Estimates for ideal, clean interfaces

Task: estimate the ML-estimated r2SCAN+rVV10 result for the rhombohedral TlSbTe2(01-12)/cubic GaAs(111)A interface.
Answer: work of separation 0.7 J/m²

Task: estimate the ML-estimated r2SCAN+rVV10 result for Cr(110) on SnO2(101) (rutile structure) (remark: this method failed a lab check: a work of adhesion's change between two substrates).
Answer: work of separation 3.7 J/m²

Task: estimate the ML-estimated r2SCAN+rVV10 result for the rock-salt HoAs(100)/tetragonal Hf2Si(001) interface.
Answer: work of separation 2.5 J/m²

Q: What does ML-estimated r2SCAN+rVV10 give for Cmcm NiB(010) on Fm-3m Ir(100)?
A: The work of separation is 4.4 J/m².

Q: What does ML-estimated r2SCAN+rVV10 give for the bcc Ra(110)/C15 LuIr2(100) interface?
A: The work of separation is 2.1 J/m².

Q: What does ML-estimated r2SCAN+rVV10 give for TiN(001) on MgGa2O4(001) (spinel structure) (remark: this method failed a lab check: a work of adhesion's change between two substrates)?
A: The work of separation is 2.1 J/m².

Task: estimate the ML-estimated r2SCAN+rVV10 result for the γ′-Cu3Al(001)/TaN(10-10) [P-62m] interface.
Answer: work of separation 3.4 J/m²

Q: What does ML-estimated r2SCAN+rVV10 give for the fcc Au(111)/c-BN(110) interface (remark: this method failed a lab check: work of separation)?
A: The work of separation is 0.6 J/m².